a-Y0.6Si0.4O1.24N0.31 deposited on GaN | ML-r²SCAN with hybrid band edges (remark: a learned potential made the glass; this method failed a lab check) | electron barrier height: 2.07 eV
a-Sc0.8Ba0.2O1.4 deposited on InGaAs2 | ML-r²SCAN with hybrid band edges (remark: a learned potential made the glass; this method failed a lab check) | electron barrier height: 2.78 eV
a-Al0.8Pr0.2O0.91N0.39 deposited on InP | ML-r²SCAN with hybrid band edges (remark: a learned potential made the glass; this method failed a lab check; 4f levels left out) | electron barrier height: 2.38 eV
a-B0.6Si0.4O1.03N0.44 deposited on 1L-WS2 | ML-r²SCAN with hybrid band edges (remark: a learned potential made the glass; this method failed a lab check) | electron barrier height: 2.75 eV